# Values estimated by a neural network for materials that may not exist

ML-DFT (r2SCAN) run on CsScW2O8(010) surface [P2/c] finished: IP = 5.70 eV
ML-r2SCAN+rVV10 run on CaB4O6Br2(001) surface [P-1] finished: IP = 7.33 eV
ML-DFT (r2SCAN) run on AlBAsP(114) surface [P-4m2] finished: IP = 5.35 eV
ML-r2SCAN+rVV10 run on Y2Cd3Cl12(10-1) surface [P1] finished: IP = 7.93 eV
ML-DFT (r2SCAN) run on Tl2ThTe3 [P21/m], (101) surface finished: IP = 4.80 eV
ML-DFT (r2SCAN) run on Bi3AsO6(11-20) surface [R-3] finished: IP = 4.83 eV
ML-DFT (r2SCAN) run on Ba2(SO4)(OH)2(111) surface [C2] finished: IP = 5.65 eV
ML-DFT (r2SCAN) run on Ag5BiF8(110) surface [I-4] finished: IP = 6.15 eV
ML-DFT (r2SCAN) run on CaMg4CN2(102) surface [P4/mmm] finished: IP = 2.90 eV
ML-DFT (r2SCAN) run on MgTi3Be2N6 [R-3m], (0001) surface finished: IP = 4.10 eV
ML-DFT (r2SCAN) run on NaAg3F6 [Amm2], (001) surface finished: IP = 6.74 eV
ML-DFT (r2SCAN) run on NaAgO(110) surface [I4/mmm] finished: IP = 4.14 eV
ML-DFT (r2SCAN) run on MgCuMo2O8(110) surface [Ibam] finished: IP = 7.76 eV
ML-r2SCAN+rVV10 run on GeSi6As2H18Cl4 [P21/c], (001) surface finished: IP = 7.07 eV
ML-r2SCAN+rVV10 run on CsBiHf2S6(101) surface [Pnma] finished: IP = 4.84 eV
ML-DFT (r2SCAN) run on BeAl2CeN4 [I-42m], (101) surface finished: IP = 4.54 eV